Q: What does an ML model of a learned potential give for melt-quenched amorphous Se85Sb9As6?
A: The density is 4.39 g/cm^3.

Q: What does ML-HSE06 + spin-orbit coupling give for Si0.1875Ge0.78125Sn0.03125/GaAs0.5625Sb0.4375 on Al0.125Ga0.875As(110) (remark: this method failed a lab check)?
A: The E_v(Si0.1875Ge0.78125Sn0.03125) - E_v(GaAs0.5625Sb0.4375) is -0.08 eV.

Task: estimate the ML-r²SCAN result for Ca2FP in Pmmn, #59 (at 300 K).
Answer: k_L (no isotope scattering) 6.6 W/(m·K)

Q: What does ML-r²SCAN give for Al2Ca3S12SrZn5 in P-1, #2?
A: The modulus of elasticity in shear is 27.5 GPa.